CaNbSc(101) slab (P4/nmm)
functional: ML-DFT (r2SCAN)
work function Φ: 3.1 eV

amorphous Ge7Sb6Te87
functional: ML-r2SCAN+rVV10
remark: a learned potential made the glass
elastic modulus (E): 20 GPa

Rb6Mo2WBr18 (Pnma)
functional: ML-r2SCAN+U+rVV10
heat of formation: -1.3 eV atom⁻¹

bilayer FeOBr
functional: ML-r2SCAN+rVV10
remark: this method failed a lab check
ideal work of separation: 0.23 J/m²

BaGa4Cu2Pd2 (Pmmn)
functional: ML-DFT (r2SCAN)
room-temperature resistivity: 23 μΩ-cm

ThAg2P2 (P-3m1)
functional: ML-DFT (r2SCAN)
direction-averaged coefficient of linear thermal expansion (CLTE) at 300 K: 13 10⁻⁶/K

Na2HfTeO6 (R3), neutral O vacancy, O-rich
functional: ML-DFT (r2SCAN)
defect formation energy: 3.1 eV

Ca3Al2TiO8 (P21)
functional: ML-DFT (r2SCAN)
remark: without LO-TO splitting
top zone-centre optical mode: 873 cm^-1

amorphous Ge8Te6Se36S50
functional: an ML model of a learned potential
dens.: 3.2 g/cm3

MgPtSn2 (Cmcm)
functional: ML-DFT (r2SCAN)
room-temperature resistivity: 24 μΩ-cm

monolayer h-BN/Nb2CS2
functional: ML-r2SCAN+rVV10
rigid work of separation: 0.3 J/m²

Ag2CdSiTeSe3 (Cm)
functional: ML-r2SCAN+rVV10
remark: without LO-TO splitting
top zone-centre optical mode: 406 cm^-1

monolayer MoSi2N4/Td-WTe2
functional: ML-r2SCAN+rVV10
rigid work of separation: 0.3 J/m²

tetragonal Ca4As2O (101) grown on orthorhombic Y4C5 (110)
functional: ML-r2SCAN+rVV10
remark: this method failed a lab check
work of separation W_sep: 1.2 J/m²

cubic BaNbO3 (100)/monoclinic Zn2V2O7 (111)
functional: ML-r2SCAN+rVV10 with HSE06 band edges
remark: this method failed a lab check
ΦBn: 0.3 eV

amorphous Hf94Pb6 oxide
functional: ML-r2SCAN+rVV10
remark: a learned potential made the glass
formation energy: -3.6 eV atom⁻¹

Tl (0001) in contact with BaO (110)
functional: ML-r2SCAN+rVV10
remark: this method failed a lab check
work of separation W_sep: 0.8 J/m²

RhPdGeSn (Pmmm)
functional: ML-DFT (r2SCAN)
elastic shear modulus: 43 GPa

NiRhIr6 (P4/mmm)
functional: ML-DFT (r2SCAN)
elastic shear modulus: 198 GPa

Be3Al gate electrode on a-HfSiO4
functional: ML-DFT (r2SCAN)
remark: a learned potential made the glass; this method failed a lab check
effective work function: 3.9 eV

Ba0.5Pb0.5Zr0.5Hf0.5O3/BiScO3 on LSAT(001)
functional: an ML model of a dielectric-dependent hybrid+SOC
remark: this method failed a lab check
VBO (Ba0.5Pb0.5Zr0.5Hf0.5O3 relative to BiScO3): -0.3 eV

Mn2Sc2O7 (Fd-3m), interstitial Sc (Sc_i) diffusion, ion charge: 3, path: the easiest
functional: ML-HSE06 on a learned potential's paths
migration energy barrier: 1.5 eV

HfZrTa5B7 (C2/m)
functional: ML-DFT (r2SCAN)
estimated energy gap: 0.0 eV

SrIrSiN (P4/nmm), silicon–strontium anti-site defect pair, charge: 0
functional: ML-DFT (r2SCAN)
energy required to interchange two atoms on nearby lattice sites: 6.7 eV